Estimated by a model fitted to DFT

bixbyite In2O3, -3 state of the W_In–V_In complex | ML-predicted HSE06 | hopping barrier for long-range diffusion: 2.9 eV
BN in F-43m, Mg substituting for B adjacent to substitutional C on the N site | surrogate HSE06 | complex binding energy with E_F at mid-gap: -1.79 eV
AlN, interstitial Fe atoms [+1], wurtzite | estimated r2SCAN | diffusion barrier: 1.26 eV
monoclinic HfO2, Si substituting for Hf immediately neighbouring an extra Ni atom between lattice sites | ML-predicted HSE06 | reaction energy gain for Si_Hf(0) + Ni_i(+1) → Si_Hf–Ni_i(+1): 1.27 eV
α-quartz SiO2 in P3221, nearest-neighbor pair of Zr at a Si site and Cu in place of one Si atom | estimated HSE06 | binding energy of the complex formed via Cu_Si(0) + Zr_Si(0) → Cu_Si–Zr_Si(0): 0.76 eV
alpha-Al2O3, Te_O substitution next to a H_i interstitial | ML-predicted HSE06 | energy released by the reaction Te_O(0) + H_i(+1) → Te_O–H_i(+1): 0.72 eV
wurtzite ZnO in P63mc, Se_O-Ta_Zn complex | estimated HSE06 | binding energy (attraction positive) for Se_O(0) + Ta_Zn(+3) → Se_O–Ta_Zn(+3): -0.03 eV
ZnS, W(i), q = +2, zinc-blende | ML-estimated HSE06 | diffusion barrier: 1.25 eV
diamond (C), K at a site normally held by C paired with C at an interstitial site at nearest-neighbour distance | surrogate HSE06 | Fermi-level-dependent binding energy at the conduction band's bottom: 1.44 eV
bixbyite Sc2O3, Ca on Sc's site next to Cl on O's site | ML-estimated HSE06 | fixed-charge binding energy for Ca_Sc(-1) + Cl_O(-1) → Ca_Sc–Cl_O(-2): 0.1 eV
rutile GeO2 in P42/mnm, As-on-Ge substitution adjacent to interstitial Cu | estimated HSE06 | binding energy at E_F = mid-gap: -0.2 eV
β-Si3N4, As_N-Be_Si complex | ML-HSE06 | binding energy with pair and constituents neutral: 3.65 eV
rutile SnO2, complex of Ca on the Sn site and interstitial Li | estimated HSE06 (remark: shallow levels aren't counted) | E(+1/0) − E_VBM: 0.56 eV
rhombohedral LaAlO3 in R-3c, Zn on La's site next to a vacancy of O | ML-HSE06 (remark: shallow levels aren't counted) | transition level above valence band (0/-1): 3.97 eV
Ga2O3 in C2/m, copper hopping via vacancies, β-phase, on Ga's site, paired with a vacancy of Ga, charge -4 | ML-estimated HSE06 | migration barrier: 1.89 eV
crystalline InGaZnO4, with Ga and Zn ordered in rows, nearest-neighbour pair of the Ba-on-In substitution and a single S atom replacing O | ML-estimated HSE06 | binding energy (positive if they attract) (Ba_In(0) + S_O(+4) → Ba_In–S_O(+4)): 1.86 eV
zircon, ZrSiO4, C_i carrying total charge -2 | estimated r2SCAN | migration barrier: 1.23 eV
zinc-blende CdTe, substitutional Li on the Cd site directly beside an empty Te lattice site | ML-HSE06 | binding energy for all-neutral constituents: 1.5 eV
Si2N2O, Ti in interstitial configuration in the +1 charge state, orthorhombic | ML-HSE06 | activation energy for migration: 0.81 eV
diamond-cubic Ge, Cu_i interstitial beside antimony replacing a germanium atom | ML-HSE06 | complex binding energy with E_F at mid-gap: -0.32 eV
ZnTe in F-43m, Ga migration by the interstitial mechanism, zinc-blende, charge +1 | ML-estimated HSE06 | rate-limiting migration barrier: 1.01 eV
HfZrO4 in Pc, I_O substitution next to W on the Hf site, an ordered alloy | ML-predicted HSE06 (remark: shallow levels aren't counted) | depth of the +3/+2 level below the CBM: 2.69 eV
wurtzite BeO, La_Be substitution paired with strontium replacing a beryllium atom | surrogate HSE06 | pair binding energy for a Fermi level at the conduction band's bottom: 0.9 eV
diamond cubic Si in Fd-3m, As in place of one Si atom next to an extra, interstitial Cr atom | ML-predicted HSE06 | binding energy (positive if they attract) (As_Si(+1) + Cr_i(0) + e⁻ → As_Si–Cr_i(0)): 0.16 eV